Surrogate-model predictions for materials that may not exist (not simulated directly)

We ran ML-r2SCAN+rVV10 on TlHg3Sb2Cl3 in Pbcm and found that its hole effective mass is 0.38 m₀.
When ScK<sub>3</sub>S<sub>3</sub> in C2/m is calculated with ML-r2SCAN+rVV10, the hole effective mass is 6.2 m₀.
When Zn<sub>2</sub>CdMgSe<sub>4</sub> in R-3c is calculated with ML-DFT-r2SCAN, the hole effective mass is 0.88 m₀.
When ZrCrAgS<sub>4</sub> in P2 is calculated with ML-r2SCAN+rVV10, the hole effective mass is 0.80 m₀.
When strontium tungstate in P2<sub>1</sub>/m is calculated with ML-DFT-r2SCAN, the hole effective mass is 3.05 m₀.
We ran ML-r2SCAN+rVV10 on TcNaRbCl<sub>6</sub> in P-31c and found that its hole effective mass is 15.5 m₀.
We ran ML-r2SCAN+rVV10 on GdAgSe2 in I41md and found that its hole effective mass is 0.48 m₀.
When Tl4C4Se3SN4 in P1 is calculated with ML-DFT-r2SCAN, the hole effective mass is 1.39 m₀.
We ran ML-DFT-r2SCAN on sodium peroxide in P-62m and found that its hole effective mass is 3.9 m₀.
When NH<sub>8</sub>In<sub>8</sub>PI<sub>10</sub> in Pm is calculated with ML-DFT-r2SCAN, the hole effective mass is 0.92 m₀.
We ran ML-r2SCAN+U on Pb3PuO6 in R-3 and found that its hole effective mass is 3.8 m₀.
When K<sub>2</sub>CsBO<sub>3</sub> in Pc is calculated with ML-DFT-r2SCAN, the hole effective mass is 10.3 m₀.
When Y<sub>2</sub>MnAg<sub>2</sub>S<sub>6</sub> in P-31m is calculated with ML-DFT-r2SCAN, the hole effective mass is 0.72 m₀.
We ran ML-r2SCAN+rVV10 on AgRb<sub>2</sub>As in Cmcm and found that its hole effective mass is 3.24 m₀.
When RhSbP in P2<sub>1</sub>/c is calculated with ML-DFT-r2SCAN, the hole effective mass is 0.317 m₀.
We ran ML-r2SCAN+rVV10 on IrSrH<sub>2</sub>Cl<sub>8</sub> in C2/m and found that its hole effective mass is 4.2 m₀.
When Al<sub>3</sub>EuPb<sub>2</sub>O<sub>8</sub> in Pn-3m is calculated with ML-DFT-r2SCAN, the hole effective mass is 7.3 m₀.
When Hg<sub>10</sub>Sb<sub>2</sub>Se<sub>3</sub>S<sub>8</sub> in P-1 is calculated with ML-r2SCAN+rVV10, the hole effective mass is 1.45 m₀.
When W<sub>2</sub>BaLi<sub>2</sub>O<sub>8</sub> in P2<sub>1</sub>/c is calculated with ML-DFT-r2SCAN, the hole effective mass is 16.3 m₀.
We ran ML-r2SCAN+rVV10 on Ba2RaAs2 in P21/c and found that its hole effective mass is 1.75 m₀.
When Na8U4MoW3O24 in P2 is calculated with ML-r2SCAN+U, the hole effective mass is 6.5 m₀.
When Be<sub>10</sub>O<sub>7</sub>N<sub>2</sub> in R3m is calculated with ML-DFT-r2SCAN, the hole effective mass is 1.59 m₀.
When In<sub>3</sub>BN<sub>4</sub> in Pmn2<sub>1</sub> (carriers: holes) is calculated with ML-HSE06 with spin-orbit coupling where it matters, averaged at 300 K, over all directions, the direction-averaged hole mass from HSE06 is 1.09 m₀.
We ran ML-DFT-r2SCAN on CuCs<sub>2</sub>F<sub>4</sub> in Cmce and found that its hole effective mass is 7.1 m₀.